These calculated values have been blurred a little, so none is exact.

Approximate DFT-HSE06 predicts the metastable trap depth Ec − Et (+1/0) for the Be–Mg complex (Be_Ga–Mg_Ga) in GaN (remark: the host may rearrange around Be_Ga–Mg_Ga(+1)) to be about 2.73 eV.
For Ti alloyed with Pb (T = 600 K), approximate DFT-r2SCAN gives the segregation energy at the most favorable site as -0.6 eV.
In approximate PBE0, the binding energy Eb for (N_B-O_N)⁻² formed from N_B⁻¹ + O_N⁻¹ (isolated defects minus complex) associated with N on B's site next to O on N's site in h-BN (P63/mmc) (remark: some electrons of N_B–O_N(-2) may be the host's own; the host may rearrange around N_B(-1)) is 5.1 eV.
The table lists the approximate DFT-HSE06 interfacial segregation energy (Si bulk reference) for interstitial Cl at the Si0.75Ge0.25/Si(110) interface (1.19·10¹⁴ at./cm²) (remark: the alloy is an ordered stand-in) as -0.12 eV.
The predicted electron barrier from BP into Ba2ZnBi2 for Ba2ZnBi2 (010) on BP (100), using approximate r2SCAN+rVV10 with HSE06 band edges, is -0.76 eV.
For the binding energy Eb for Fermi energy at the conduction band edge (isolated defects minus complex) of the Sr–Zr complex (Sr_La–Zr_La) in A-type La2O3, approximate DFT-HSE06 yields about 0.0 eV.
Estimated metastable trap depth Ec − Et (-1/-2) for a native O interstitial in InGaZnO4 (No. 10, compositionally ordered alloy) (approximate DFT-HSE06): 0.84 eV.
Note on diffusion of Ir-site Au via Ir vacancies in Ir: monovacancy formation energy with approximate DFT-r2SCAN is about 1.53 eV.
For the metastable trap level Et − Ev (-4/-5) for the Si–Ta complex (Si_Hf–Ta_Hf) in HfO2 (No. 29) (remark: some electrons of Si_Hf–Ta_Hf(-4) may be the host's own; the host may rearrange around Si_Hf–Ta_Hf(-4)), the approximate DFT-HSE06 value is 5.9 eV.
For cubic ZrO2 (110) on HfS3 (001), the hole barrier from ZrO2 into HfS3 expected from approximate r2SCAN+rVV10 with HSE06 band edges is 0.14 eV.
The approximate DFT-r2SCAN result for the E(solute at interface) − E(solute in bulk AlN) of substitutional O on the N site at the AlN/GaN(0001) interface (0.71·10¹⁴ at./cm²) is about 0.01 eV.
Applied to substitutional Bi on the N site at the In0.25Ga0.75N/GaN(0001) interface (2.85·10¹⁴ at./cm²), approximate DFT-r2SCAN gives the E(solute at interface) − E(solute in bulk In0.25Ga0.75N) as -0.08 eV.
Approximate DFT-r2SCAN predicts the E(solute at interface) − E(solute in bulk In0.5Ga0.5As) for an interstitial copper atom at the interface of In0.5Ga0.5As grown on (001)-oriented InP (0.72·10¹⁴ at./cm²) to be -0.1 eV.
In the approximate r2SCAN+rVV10 with HSE06 band edges description of a vertical BiOI/MoSi2N4 heterostructure of monolayers, the electron barrier from MoSi2N4 into BiOI is about -1.27 eV.
